Machine-learning estimates, not calculations

| crystal | space group | case | theory | stabilization energy of the pair in Co_i(+1) + Na_i(+1) → Co_i–Na_i(+2) [eV] |
|---|---|---|---|---|
| monoclinic HfO2 | P21/c | first-neighbour pair formed by the Co interstitial and interstitial Na | ML-estimated HSE06 | -0.07 |